Crystal; Space group; Case; Method; min(E_T − E_V, E_C − E_T) for the deepest defect level [eV]
BaCdTe2; I4/mcm; As on Te's site; ML-r2SCAN+rVV10, against HSE06's band edges; 0.54